Surrogate-model predictions for real and hypothetical materials (not calculations).

Calculations on Im-3m Na(110) on Cmcm YBO3(100) with ML-r2SCAN+rVV10 with HSE06 band edges (remark: this method failed a lab check) yield an n-type Schottky barrier height of 2.21 eV.